crystal  symmetry  case  method  ionization potential [eV]
Ba2Sb2S5(010) surface  P21/c  from the bulk band edges  ML-r²SCAN+rVV10  4.62
AlIn2GaTe6  P3  (01-12) surface, from the bulk band edges  ML-r²SCAN+rVV10  5.44
SrCaSn(110) surface  P4/nmm  from the bulk band edges  ML-hybrid DFT (HSE06)  2.90
YZrO2N(21-30) surface  P63cm  from the bulk band edges  ML-hybrid DFT (HSE06)  5.23
C16H6F4N4(30-1) surface  P21/c  from the bulk band edges  ML-hybrid DFT (HSE06)  6.68
CuO(101) surface  I41/acd  from the bulk band edges  ML-DFT (r2SCAN)  5.37
LiCaBi(001) surface  Pnma  from the bulk band edges  ML-r²SCAN+rVV10  2.53
Rb2BaCr2O8(10-11) surface  R-3m  from the bulk band edges  ML-DFT (r2SCAN)  5.53
SrRu2Te5(001) surface  P-1  from the bulk band edges  ML-DFT (r2SCAN)  3.32
SrLuAgTe3(100) surface  P21/m  from the bulk band edges  ML-r²SCAN+rVV10  4.90
CaBi2O4(001) surface  Pnma  from the bulk band edges  ML-hybrid DFT (HSE06)  5.66
SrZr4(PO4)6  R-3  (10-14) surface, from the bulk band edges  ML-hybrid DFT (HSE06)  8.39
C6H10N6O4(1-12) surface  P-1  from the bulk band edges  ML-r²SCAN+rVV10  6.42
Sr2AgZn2V3O12(112) surface  I41/acd  from the bulk band edges  ML-DFT (r2SCAN)  5.99
Lu2OCl4(211) surface  P42/n  from the bulk band edges  ML-hybrid DFT (HSE06)  8.64
Li14Ca2O9(0001) surface  P-3  from the bulk band edges  ML-hybrid DFT (HSE06)  4.59